Surrogate-model predictions

surrogate r2SCAN+rVV10 gives a Hf(10-10)/GaGeTe(0001) stack (remark: this method failed a lab check: work of separation) a work of separation (WoS) of 1.6 J m⁻².

surrogate r2SCAN+rVV10 gives Fd-3m LaRh2(100) on P-3m1 Ta2C(0001) a work of separation (WoS) of 4.3 J m⁻².

surrogate r2SCAN+rVV10 gives a CrO2(100)/KBr(100) stack (remark: this method failed a lab check: work of separation) a work of separation (WoS) of 0.5 J m⁻².

surrogate r2SCAN+rVV10 predicts that a Ni3Ge(111)/V6C5(0001) stack has a work of separation (WoS) of 4.9 J m⁻².

surrogate r2SCAN+rVV10 predicts that a Li2Te(110)/PbCl2(100) stack has a work of separation (WoS) of 0.5 J m⁻².

surrogate r2SCAN+rVV10 gives a W5Si3(110)/LaBi(100) stack a work of separation (WoS) of 1.9 J m⁻².

surrogate r2SCAN+rVV10 predicts that a hexagonal Co(10-10)/BAs(110) stack (remark: this method failed a lab check: work of separation) has a work of separation (WoS) of 2.6 J m⁻².

surrogate r2SCAN+rVV10 gives P213 PtAl(100) on Fddd RuAl2(111) (remark: this method failed a lab check: work of separation) a work of separation (WoS) of 2.8 J m⁻².

surrogate r2SCAN+rVV10 gives a Cr2AlC(0001)/Ca3BiN(110) stack (remark: this method failed a lab check: work of separation) a work of separation (WoS) of 1.2 J m⁻².

surrogate r2SCAN+rVV10 gives I4/mmm In(001) on P-3m1 HfSe2(0001) (remark: this method failed a lab check: work of separation) a work of separation (WoS) of 0.4 J m⁻².

surrogate r2SCAN+rVV10 predicts that P6/mmm LaZn5(10-10) on P4/nmm LaSF(001) (remark: this method failed a lab check: work of separation) has a work of separation (WoS) of 1.2 J m⁻².

surrogate r2SCAN+rVV10 predicts that a MgB2(10-11)/BaMg2As2(0001) stack (remark: this method failed a lab check: work of separation) has a work of separation (WoS) of 1 J m⁻².